Surrogate-model predictions for known or invented materials:

Q: What does an ML model of an independent-particle absorption spectrum (r2SCAN+rVV10, shifted to HSE06's gap) give for Ca4Sn3Hg2S6Cl12 in P2_1, monoclinic?
A: The birefringence at 589 nm is 0.07.